Machine-learning estimates, not calculations

## rutile SnO2 (space group P42/mnm), In on Sn's site next to In on Sn's site
ML-predicted HSE06 hybrid DFT results
remark: shallow levels aren't counted
transition level above valence band (+1/0): 0.13 eV